Surrogate-model predictions (not first-principles results):

Formula	Symmetry	System	Theory	Remark	Result
film of tetragonal ThOTe(001) on cubic GeTe(100)	-	-	ML-r²SCAN+rVV10 with HSE06 band edges	-	VBO (ThOTe − GeTe) -0.98 eV
Ti₄Co₂Mg₅ intermetallic	P2/m, monoclinic	-	ML-DFT (r2SCAN)	-	bulk modulus 69 GPa
zinc monosulfide	F4̄3m, cubic	S vacancy	ML-DD-RSH-CAM	further charges may be stable	(0/-) thermodynamic transition level above the valence band edge 3.63 eV
film of cubic GaSb(100) on tetragonal Cu₂ZnSnSe₄(100)	-	-	ML-r²SCAN+rVV10 with HSE06 band edges	-	VBO (GaSb − Cu₂ZnSnSe₄) 0.51 eV
YCu5 on CdTe(110)	-	-	ML-DFT (r2SCAN)	-	energy per unit interface area 0.13 J/m2
Cd/GaN(101̄0) interface	-	-	ML-r²SCAN with HSE06 band edges	this method failed a lab check	electron barrier height 1.16 eV
amorphous Ga₀.₄₂Si₀.₃Zn₀.₂₈Ox	-	-	ML-r²SCAN+rVV10	a learned potential made the glass	volumetric mass density 4.20 g/cm³
tungsten nickel silicide (W₄NiSi₃)	P3̄1m, trigonal	(0001) surface plane	ML-RPBE	-	RPBE ΔE_ads(*N) -0.87 eV
zirconium cobalt boride (ZrCoB)	Pnma, orthorhombic	-	ML-DFT (r2SCAN)	-	plasma frequency ω_p 1.93 eV
In₀.₁₂₅Al₀.₇₅Ga₀.₁₂₅As/AlₓGa₁₋ₓAs (x = 0.375), strained to GaAs (001)	-	-	ML-HSE06 with spin–orbit coupling	this method failed a lab check	CBO (Al₀.₃₇₅Ga₀.₆₂₅As − In₀.₁₂₅Al₀.₇₅Ga₀.₁₂₅As) 0.11 eV
Y₃Sc₁₅V₃Pd intermetallic	Pm3̄n, cubic	(111) surface plane	ML-DFT (r2SCAN)	-	work function 3.20 eV
yttrium monoselenide	Fm3̄m, cubic	Se interstitial migration, path: the easiest	ML-r²SCAN on a learned potential's paths	-	diffusion barrier 0.28 eV